ML estimates for possibly hypothetical materials:

formula	symmetry	method	predicted E_gap [eV]
SrY2SnTe2	Immm	ML-DFT-r2SCAN	0.00
Ta4MoC5	I4/m	ML-DFT-r2SCAN	0.00
Cs2PtI4	I4/mmm	ML-r²SCAN+rVV10	1.63
ordered BaAu2In1.5Ga0.5	P-4m2	ML-DFT-r2SCAN	0.00